Machine-learning estimates for possibly hypothetical materials.

amorphous Al–Mg–O (37.4 at.% Al, 3.3 at.% Mg and 59.3 at.% O) by ML-r²SCAN with HSE06's shift (remark: a learned potential made the glass; this method failed a lab check) => predicted Tauc gap 5.40 eV
amorphous AsSbTeSe (atomic ratio As:Sb:Te:Se = 41:24:9:26) by ML-r²SCAN with HSE06's shift (remark: a learned potential made the glass; this method failed a lab check) => predicted Tauc gap 0.80 eV
amorphous Hf–Zr–La–Y–O (11 at.% Hf, 11 at.% Zr, 9.6 at.% La, 3.9 at.% Y and 64.4 at.% O) by ML-r²SCAN with HSE06's shift (remark: a learned potential made the glass; this method failed a lab check) => predicted Tauc gap 5.31 eV
amorphous Si–Ta–Y–O (26.5 at.% Si, 4 at.% Ta, 2.6 at.% Y and 66.9 at.% O) by ML-r²SCAN with HSE06's shift (remark: a learned potential made the glass; this method failed a lab check) => predicted Tauc gap 5.64 eV
amorphous Zr–Si–Hf–O (25 at.% Zr, 5 at.% Si, 3.3 at.% Hf and 66.7 at.% O) by ML-r²SCAN with HSE06's shift (remark: a learned potential made the glass; this method failed a lab check) => predicted Tauc gap 5.22 eV
amorphous Si37Ga20Zn12Te31 by ML-r²SCAN with HSE06's shift (remark: a learned potential made the glass; this method failed a lab check) => predicted Tauc gap 0.89 eV
amorphous Zr57W22Al21 oxide by ML-r²SCAN with HSE06's shift (remark: a learned potential made the glass; this method failed a lab check) => predicted Tauc gap 4.27 eV
amorphous Si–Al–P–O (17.2 at.% Si, 14.4 at.% Al, 3.5 at.% P and 64.9 at.% O) by ML-r²SCAN with HSE06's shift (remark: a learned potential made the glass; this method failed a lab check) => predicted Tauc gap 6.65 eV
amorphous Ta84Sr16 oxide by ML-r²SCAN with HSE06's shift (remark: a learned potential made the glass; this method failed a lab check) => predicted Tauc gap 4.72 eV
amorphous Hf79Al11La10 oxide by ML-r²SCAN with HSE06's shift (remark: a learned potential made the glass; this method failed a lab check) => predicted Tauc gap 5.57 eV
amorphous Al–W–O–N (31.1 at.% Al, 9.3 at.% W, 29.8 at.% O and 29.8 at.% N) by ML-r²SCAN with HSE06's shift (remark: a learned potential made the glass; this method failed a lab check) => predicted Tauc gap 3.53 eV
amorphous La–Ta–Ga–O (13.3 at.% La, 12.6 at.% Ta, 9.1 at.% Ga and 65 at.% O) by ML-r²SCAN with HSE06's shift (remark: a learned potential made the glass; this method failed a lab check) => predicted Tauc gap 5.06 eV